Estimates from a network trained on simulations for possibly hypothetical materials (not calculations).

ML-r2SCAN meta-GGA run on Ru2VIn in P4/mmm finished: interband contribution to ε2 at 5 eV = 9.6
ML-r2SCAN+rVV10 shifted to the HSE06 gap run on C15H10BF2NO in P-1 finished: refractive index at 589 nm = 2.18